ML estimates for real and hypothetical materials.

ML-r²SCAN+rVV10 gives orthorhombic Ba2Cl2O [Ibam, #72] (T = 300 K) a κ_L (isotopically pure) of 1.43 W/(m·K).
ML-r²SCAN+rVV10 gives tetragonal B2K3S8Se3V3 [P-42m, #111] (T = 300 K) a κ_L (isotopically pure) of 0.74 W/(m·K).